Values estimated by a neural network for possibly hypothetical materials (not simulated directly)

## orthorhombic CuLaOS in Cmme, #67
ML-DFT (r2SCAN) results
remark: without LO-TO splitting
highest Γ-point phonon frequency: 487 cm⁻¹

## monoclinic C5Ti6 in C2/m, #12
ML-DFT (r2SCAN) results
remark: without LO-TO splitting
highest Γ-point phonon frequency: 735 cm⁻¹

## tetragonal ClO3ScSr2 in P-421m, #113
ML-r2SCAN+rVV10 results
remark: without LO-TO splitting
highest Γ-point phonon frequency: 645 cm⁻¹

## trigonal AgLaMgP2 in P3m1, #156
ML-DFT (r2SCAN) results
remark: without LO-TO splitting
highest Γ-point phonon frequency: 325 cm⁻¹